| compound | space group | case | functional | remark | result |
|---|---|---|---|---|---|
| La4N2S3 | C2/m | at 300 K | ML-r2SCAN+rVV10 | - | lattice thermal conductivity κl in the absence of isotopic disorder 5.7 W/(m·K) |
| AgLa2OsO6(001) slab | P21/c | from the bulk band edges | ML-r2SCAN | - | ionization energy 3.42 eV |
| Fm-3m CoSi2(111)/6H SiC(0001)A interface, lattice match 2 | - | - | ML-r2SCAN+rVV10 with HSE06 band edges | this method failed a lab check | Ec − EF at the interface 1.31 eV |
| Bi(0001) on top of YF3(001) (β-YF3 structure) | - | - | ML-r2SCAN+rVV10 with HSE06 band edges | - | Ec − EF at the interface 4.44 eV |